Estimates, from a fitted model

Each compound, then its ML-estimated bulk modulus K [GPa]
YPtSb₃ is 96
Ti₀.₄₉Ga₀.₅₁ is 115
Gd₀.₈₅Dy₀.₁₅Pd₃P₀.₃₅ is 142
SmMnPd₃ is 117
Fe2SiC is 191
Nd₁.₅Os₀.₅B₃ is 152
Ga2Te4Pb is 24.7
LaV6S8 (R-3) is 100
SrSb12Ni4 (Im-3) is 81
Y₂HgO₄ is 124
NdYO3 is 149
AgCaF₃ is 70
Mo₀.₈₉Hf₀.₁₁ (Im3̄m) is 238
TeHIO₆ is 38.7
ScMn₀.₉₁Nd₀.₀₉O₃ is 181
CSnO₃ (R3̄) is 19.9
Ga₅₀N₂ is 62
Ba₀.₆₂K₀.₃₈Fe₂As₂ is 60
K₆Ti₃Al₄O₁₅ is 78
Li4YbGa3O8 is 101
LaF2 is 80
Ga₂Ru₂O₇ is 224
As4PH4ClO6 (P6/mmm) is 21.2
GaMgO₂ is 134
NbGe3 is 134
K₁.₈Rb₀.₂S is 21.3
Fe₀.₇₈₇₅Mn₀.₂₆₂₅Te (P4/nmm) is 25.9
C14Y10 is 129
Sr₂MnRhO₆ is 157
ErFe4As12 is 123
Fe₀.₉₉Ni₀.₀₁ is 159
W₉Sn₄ is 224